formula  functional  remark  result
non-crystalline aluminum zirconium magnesium oxide (Zr/(Al+Zr+Mg) = 0.28, Mg/(Al+Zr+Mg) = 0.02)  ML-r2SCAN+rVV10  a learned potential made the glass  density 3.95 g/cm³
AlSb/In0.125Al0.875N on MgO(10−10)  ML-HSE06+SOC  this method failed a lab check  hole barrier from the first layer into the second 2.11 eV